Estimates, from a fitted model

# ML-estimated index of refraction; ML-estimated heat conductivity [W/(m K)]; ML-estimated polycrystalline bulk modulus [gigapascals]; ML-estimated bandgap [electron volts]
Al₅KO₈ = 1.62 5.1 106 6.47
Be₂Ge₂B₃Sb₇ = 3.86 17.2 79 0.63
orthorhombic Ba₃P₃FO₁₀ (space group P2₁2₁2₁) = 1.62 1.48 61 7.17
SrBr₂O₇H₂ = 1.68 1.08 32.4 5.14
Ge₂HgI₄ = 3.06 0.452 17.7 1.92
K₂H₄CuBr₄O₂ = 1.72 0.97 16.5 2.63
CsBaF3 = 1.46 1.55 36.6 9.84
Nb₃TaSr₅O₁₅ = 2.11 1.40 127 4.02
F₆PtSr = 1.55 1.12 25.6 3.41
Mn₀.₃₈₀₇Ba₀.₀₂₄₃Sr₀.₃₃₆Ag₀.₂₅₉F₂ = 1.53 1.34 61 3.57
AlP0.9As2.1O9 = 1.63 3.93 41.1 5.53
PbCs₆I₆Cl₂ = 1.80 0.306 10.1 3.68